Values estimated by a neural network.

formula & symmetry & method & ion-clamped dielectric constant from the HSE06 hybrid functional \\
\hline
orthorhombic Mg1 O3 Pb1 & Cmc2_1, #36 & ML-HSE06, on the structure from r²SCANh & 4.50 \\